Estimates for ideal, clean interfaces

* F-43m AlAs(110) on Cmc21 SrBi2Ta2O9(100): ML-predicted r2SCAN+rVV10 work of separation per unit area 1.38 J/m^2
* Fm-3m Mg2Ge(110)/I4/mmm Ba2PbO4(001): ML-predicted r2SCAN+rVV10 work of separation per unit area 1.76 J/m^2
* Pm-3m LaZn(111)/I4/mmm In(101): ML-predicted r2SCAN+rVV10 work of separation per unit area 1.98 J/m^2
* Cd(0001) on LiF(110) (rock salt structure): ML-predicted r2SCAN+rVV10 (remark: this method failed a lab check: a work of adhesion's change between two substrates) interface separation energy 0.41 J/m^2
* P42/mnm MoO2(101)/P3112 V6C5(0001): ML-predicted r2SCAN+rVV10 work of separation per unit area 3.33 J/m^2
* Fddd TiGe2(010)/Pm-3m ThRh3(111): ML-predicted r2SCAN+rVV10 work of separation per unit area 3.34 J/m^2
* P63/mmc Zn(0001)/Pm-3m KTaO3(110): ML-predicted r2SCAN+rVV10 (remark: this method failed a lab check: work of separation) work of separation per unit area 0.7 J/m^2
* I41/amd YSi2(101)/Fm-3m Cu(100): ML-predicted r2SCAN+rVV10 work of separation per unit area 2.55 J/m^2
* P21/m MoTe2(001)/I41/amd TbVO4(110): ML-predicted r2SCAN+rVV10 (remark: this method failed a lab check: work of separation) work of separation per unit area 0.29 J/m^2
* Cmcm BaZnOS(010)/P63/mmc LiO(10-10): ML-predicted r2SCAN+rVV10 work of separation per unit area 0.42 J/m^2
* P6/mmm HfB2(0001)/Pm-3m YMg(100): ML-predicted r2SCAN+rVV10 work of separation per unit area 4.29 J/m^2
* P63/mmc PtSb(10-10)/F-43m CdTe(110): ML-predicted r2SCAN+rVV10 (remark: this method failed a lab check: work of separation) work of separation per unit area 0.37 J/m^2
* P213 RhSi(110)/C2/m MgV2O6(001): ML-predicted r2SCAN+rVV10 (remark: this method failed a lab check: work of separation) work of separation per unit area 0.84 J/m^2
* I4/mcm Ta2Ni(110)/P21/c Ba2Bi2O5(10-1): ML-predicted r2SCAN+rVV10 (remark: this method failed a lab check: work of separation) work of separation per unit area 3.38 J/m^2
* Fm-3m Au(111)/P6/mmm TiB2(0001): ML-predicted r2SCAN+rVV10 work of separation per unit area 4.84 J/m^2
* Pnma GdAlO3(001)/P2/c Lu2WO6(001): ML-predicted r2SCAN+rVV10 work of separation per unit area 2.66 J/m^2
* P-6m2 WC(10-10) on P63/mmc Li3As(10-11): ML-predicted r2SCAN+rVV10 (remark: this method failed a lab check: work of separation) work of separation per unit area 1.45 J/m^2
* P63mc PbI2(0001)/Fm-3m BaO(100): ML-predicted r2SCAN+rVV10 work of separation per unit area 0.25 J/m^2
* P63/mmc MoTe2(0001)/P-3m1 MgBe2N2(0001): ML-predicted r2SCAN+rVV10 work of separation per unit area 0.32 J/m^2
* Mo(110)/ilmenite-structured ZnTiO3(0001): ML-predicted r2SCAN+rVV10 (remark: this method failed a lab check: a work of adhesion's change between two substrates) interface separation energy 1.6 J/m^2
* I41/amd Sn(110) on R-3m KTbS2(10-11): ML-predicted r2SCAN+rVV10 (remark: this method failed a lab check: work of separation) work of separation per unit area 0.59 J/m^2
* P63/mmc AuSn(10-10)/P-3m1 Ti2O(10-10): ML-predicted r2SCAN+rVV10 work of separation per unit area 3.21 J/m^2
* Ba(110)/rhombohedral perovskite-structured LaAlO3(11−20): ML-predicted r2SCAN+rVV10 (remark: this method failed a lab check: a work of adhesion's change between two substrates) interface separation energy 0.93 J/m^2
* Fm-3m TiC(100) on Cmcm NbB(001): ML-predicted r2SCAN+rVV10 work of separation per unit area 3.5 J/m^2
* Fm-3m ScAs(100)/Pmmn CuTe(001): ML-predicted r2SCAN+rVV10 work of separation per unit area 0.45 J/m^2
* Fm-3m SnTe(111)/P63/mmc MoSe2(0001): ML-predicted r2SCAN+rVV10 work of separation per unit area 0.29 J/m^2
* P4/nmm ZrSiSe(001)/P-3m1 SrZn2P2(0001): ML-predicted r2SCAN+rVV10 (remark: this method failed a lab check: work of separation) work of separation per unit area 0.5 J/m^2
* I41md TaP(101)/Cmcm BaZnOS(010): ML-predicted r2SCAN+rVV10 (remark: this method failed a lab check: work of separation) work of separation per unit area 0.79 J/m^2
* P21/c HfO2(10-1)/Pnma Ca2SiO4(100): ML-predicted r2SCAN+rVV10 work of separation per unit area 2.12 J/m^2
* I4/mcm Cr5B3(101)/Pm-3m LuPd(111): ML-predicted r2SCAN+rVV10 work of separation per unit area 3.59 J/m^2
* Pm-3n Nb3Pt(110)/R-3m KDyS2(10-14): ML-predicted r2SCAN+rVV10 (remark: this method failed a lab check: work of separation) work of separation per unit area 1.78 J/m^2
* P63/mmc Nd(0001) on Pm-3m YB6(111): ML-predicted r2SCAN+rVV10 work of separation per unit area 2.28 J/m^2